# A fitted model's guesses for materials that may not exist (not first-principles results)

Crystal, Space group, System, Theory, Swap energy ΔE_swap for two nearby atoms [eV]
As₂Te₂S, R3̄m, "Te_S–S_Te double antisite, charge: 0", ML-r²SCAN+rVV10, 0.39
Bi3Al5O12, Ia-3d, "Bi and O on each other's sites, charge: 0", ML-r2SCAN meta-GGA, 8.89
Ti7NbN8, Fm-3m, "Nb and Ti on each other's sites, charge: 0", ML-r2SCAN meta-GGA, -0.06
Ca₄AuBi, P2₁/m, "Au_Bi–Bi_Au double antisite, charge: 0", ML-r2SCAN meta-GGA, 0.64
BaBeGe, P6₃/mmc, "Ge_Be–Be_Ge double antisite, charge: 0", ML-r2SCAN meta-GGA, 1.78
Mg₆PtAg₂, P3̄m1, "Pt_Ag–Ag_Pt double antisite, charge: 0", ML-r2SCAN meta-GGA, 0.16
Ti₅Ta₄W₂, P1̄, "Ti_Ta–Ta_Ti double antisite, charge: 0", ML-r2SCAN meta-GGA, -0.16
La₇Mg₂N₈, P6₃/mmc, "Mg_La–La_Mg double antisite, charge: 0", ML-r2SCAN meta-GGA, 1.84
Zn₂ScF₇, P2₁/c, "Sc_Zn–Zn_Sc double antisite, charge: 0", ML-r2SCAN meta-GGA, 0.50
YPd₁₂, I4/mmm, "Y_Pd–Pd_Y double antisite, charge: 0", ML-r2SCAN meta-GGA, 1.32
Ca2BiAlSe5, Pnma, "Ca and Bi on each other's sites, charge: 0", ML-r²SCAN+rVV10, 0.53
ScTiVSn, Pmmm, "paired Sn-on-V and V-on-Sn antisites, charge: 0", ML-r2SCAN meta-GGA, 0.92
La4Sc3Ni5Sn2, R-3m, "Sn and La on each other's sites, charge: 0", ML-r2SCAN meta-GGA, 1.64
La₆Mg₂₃C, Fm3̄m, "C_Mg–Mg_C double antisite, charge: 0", ML-r2SCAN meta-GGA, 2.35
YRh3Sn2, Imma, "Rh and Sn on each other's sites, charge: 0", ML-r2SCAN meta-GGA, 2.48
Sb₃Si, P4₂/n, "Si_Sb–Sb_Si double antisite, charge: 0", ML-r2SCAN meta-GGA, 1.18
Mn₁₃Ge₃, Pm3̄m, "Mn_Ge–Ge_Mn double antisite, charge: 0", ML-r2SCAN meta-GGA, 0.51
BaY₄In₁₁Pt₆, P4̄m2, "Y_In–In_Y double antisite, charge: 0", ML-r2SCAN meta-GGA, 0.98
AgHC₂O₂, P2₁/c, "H_C–C_H double antisite, charge: 0", ML-r2SCAN meta-GGA, 1.52
Pt2Ru2O7, Fd-3m, "Pt and Ru on each other's sites, charge: 0", ML-r2SCAN meta-GGA, 0.87
Y3Ga3C, Fd-3m, "Ga and Y on each other's sites, charge: 0", ML-r2SCAN meta-GGA, 3.88
Y₂Pt₄GaSn₃, P4̄m2, "Ga_Sn–Sn_Ga double antisite, charge: 0", ML-r2SCAN meta-GGA, -0.17
Ni₂In₃, P3̄m1, "In_Ni–Ni_In double antisite, charge: 0", ML-r2SCAN meta-GGA, 2.21
Na2FeF5, C2/c, "Fe and Na on each other's sites, charge: 0", ML-r²SCAN+U, 1.56
CePdIn₂, Cmcm, "In_Pd–Pd_In double antisite, charge: 0", ML-r2SCAN meta-GGA, 0.85
Al₃AsS₃, Cm, "As_Al–Al_As double antisite, charge: 0", ML-r2SCAN meta-GGA, 3.13
NbFeRu₂, P6₃/m, "Ru_Fe–Fe_Ru double antisite, charge: 0", ML-r2SCAN meta-GGA, -0.11
Zr2Ga2Si, P-3m1, "Ga and Si on each other's sites, charge: 0", ML-r2SCAN meta-GGA, 0.24
cadmium sulfide, I4/mcm, "Cd_S–S_Cd double antisite, charge: 0", ML-r2SCAN meta-GGA, 4.39
ZnYPtGe₂, C2/m, "Zn_Y–Y_Zn double antisite, charge: 0", ML-r2SCAN meta-GGA, 2.09
Fe5Pd8, I-43m, "Pd and Fe on each other's sites, charge: 0", ML-r2SCAN meta-GGA, 0.09
Ca₄Ta₂O₉, P2₁/c, "Ca_Ta–Ta_Ca double antisite, charge: 0", ML-r2SCAN meta-GGA, 2.58